Surrogate-model predictions

2H-AlN, C_N substitution next to N replacing an Al atom
functional: ML-predicted HSE06
binding energy (positive if they attract) (between neutral defects): 3.56 eV

monoclinic HfO2, N occupying one O site and one N atom in an interstitial position side by side
functional: ML-HSE06
fixed-charge binding energy for N_O(+4) + N_i(+2) → N_O–N_i(+6): -0.49 eV